formula & method & remark & band offset VBM(first layer) − VBM(second layer) [eV] \\
\hline
BaZrO3/PbSnO3 heterojunction on LaAl0.25Sc0.75O3(001) & an ML model of a dielectric-dependent hybrid with spin–orbit coupling & this method failed a lab check & -0.82 \\
Ba0.5Sr0.5HfO3/Ba0.5Pb0.5TiO3 heterojunction on Sr0.5Pb0.5HfO3(001) & an ML model of a dielectric-dependent hybrid with spin–orbit coupling & this method failed a lab check & -1.20 \\
β-In0.25Ga1.75O3/β-Al1.5Ga0.5O3 heterojunction on β-Ga2O3(−201) & an ML model of a dielectric-dependent hybrid with spin–orbit coupling & this method failed a lab check & 0.50 \\
Ba0.5Ca0.5ZrO3/YInO3 heterojunction on SrZr0.75Sn0.25O3(001) & an ML model of a dielectric-dependent hybrid with spin–orbit coupling & this method failed a lab check & -0.62 \\
β-Al0.5In0.25Ga1.25O3/β-Al1.5Ga0.5O3 heterojunction on β-Al1.25In0.25Ga0.5O3(010) & an ML model of a dielectric-dependent hybrid with spin–orbit coupling & this method failed a lab check & 0.27 \\
SrHfO3/KTaO3 heterojunction on Ba0.5Pb0.5TiO3(001) & an ML model of a dielectric-dependent hybrid with spin–orbit coupling & this method failed a lab check & -0.16 \\
PbZr0.25Ti0.75O3/Ba0.5Pb0.5SnO3 heterojunction on KNbO3(001) & an ML model of a dielectric-dependent hybrid with spin–orbit coupling & this method failed a lab check & 0.83 \\
β-AlIn0.5Ga0.5O3/β-Al1.25In0.5Ga0.25O3 heterojunction on β-Ga2O3(−201) & an ML model of a dielectric-dependent hybrid with spin–orbit coupling & this method failed a lab check & 0.13 \\
Sr0.5Pb0.5Zr0.25Ti0.75O3/PbSn0.5Ti0.5O3 on PbZrO3(001) & an ML model of a dielectric-dependent hybrid with spin–orbit coupling & this method failed a lab check & 0.05 \\
LaAl0.25Sc0.75O3/SrZr0.75Sn0.25O3 on K0.5Ag0.5Ta0.75Sb0.25O3(001) & an ML model of a dielectric-dependent hybrid with spin–orbit coupling & this method failed a lab check & 0.65 \\
β-AlGaO3/β-Al0.75In0.25GaO3 heterojunction on β-Al0.75Ga1.25O3(−201) & an ML model of a dielectric-dependent hybrid with spin–orbit coupling & this method failed a lab check & -0.31 \\
CaSnO3/LaAl0.75Lu0.25O3 heterojunction on SrTiO3(001) & an ML model of a dielectric-dependent hybrid with spin–orbit coupling & this method failed a lab check & -1.05 \\